Estimates, from a fitted model

For each compound: ML-estimated thermal conductivity κ [W/(m K)]; ML-estimated Debye temperature [kelvins]; ML-estimated melting point T_m [K]; ML-estimated bulk modulus [GPa]
K0.8Cs0.2Br: 1.8 152 955 14.7
SrPbClF3: 0.8 240 1081 53
Cu3NbS3.67Se0.33: 3.1 289 1390 44.3
F3I (P-1): 1.2 174 359 13.7
BH4O6Br3: 1.3 216 404 16.6
Ag1 O1 Se1 Y1: 1.7 269 1667 80
Cl1 H1 Mg1 O1: 4.4 432 959 40.7
As4 Cd1 Ga4 Te1: 5.1 275 1296 67
Ag1 F3 Sr1: 1.2 267 1103 63
Ba2Nb2O7: 1.3 372 1748 94
TmZrP: 15 312 2298 104
Lu2 Nd2 O21 Sc2 Si6: 3.4 522 2010 157
Mg3 S6 Si2: 3.6 385 1397 54
Y1.2Yb0.8O3: 5.2 439 2640 148
Ni1 P1 Zr1: 11 448 1993 169
S0.94Te0.06: 1.3 181 409 10.6